| Crystal | Symmetry | System | Functional | Remark | Result |
|---|---|---|---|---|---|
| MgZrN2(210) | Fd-3m | - | ML-DFT-r2SCAN | - | IP 4.24 eV |
| Si24H14O4 | F222 | - | ML-r2SCAN+rVV10 | - | CBM effective mass 0.81 m_0 |
| MgLa5Te6 | C2/m | - | ML-r2SCAN+rVV10 | - | compression modulus 56 GPa |
| Na3Ba2TaO6 | C2/m | - | ML-r2SCAN+rVV10 | - | compression modulus 78 GPa |
| SnO2 | Cm | (010) surface, from the bulk band edges | ML-DFT-HSE06 | - | IP 9.11 eV |
| hexagonal YB2(10-11) covered by zinc-blende ZnTe(110), coincidence cell 2 | - | - | ML-r2SCAN+rVV10 | this method failed a lab check | work of interfacial separation 1.28 J/m2 |
| largely disordered HfLu/HfO2, with 7 interfacial O atoms per nm² | - | - | ML-DFT-r2SCAN | a learned potential made the glass; this method failed a lab check | effective work function 3.35 eV |
| Sr2Mn2Re3Mo3O16 | P-1 | Sr diffusion via vacancies, ion charge: 2, path: the easiest | ML-r2SCAN+U on a learned potential's paths | - | barrier height for migration 2.57 eV |
| FeNi31 | I4/mmm | - | ML-DFT-r2SCAN | - | compression modulus 220 GPa |
| Bi(01-12)/GaSe monolayer junction | - | - | ML-r2SCAN+rVV10 | - | unrelaxed work of separation W_sep 0.28 J/m2 |
| AlGaAs (Al fraction 0.5)/Hg0.25Mg0.75S0.875Te0.125 (substrate: GaAs0.25Sb0.75(001)) | - | - | ML-HSE06+SOC | this method failed a lab check | ΔEv (Al0.5Ga0.5As relative to Hg0.25Mg0.75S0.875Te0.125) 1.10 eV |
| Rb6LiY2AgMo3O16 | P1 | - | ML-r2SCAN+rVV10, without spin-orbit coupling, averaged at 300 K, over all directions | - | avg. mh* 12.1 m_0 |